Estimates, from a fitted model

A: Y2ZnS4 has an ML-estimated direct gap of 2.73 electron volts.